Learned estimates of DFT results for real and hypothetical materials (not first-principles results).

crystal, theory, remark, W_sep [J m-2]
rhombohedral Al2O3(0001)/tetragonal CuInSe2(103) interface, ML-r2SCAN+rVV10, this method failed a lab check, 0.81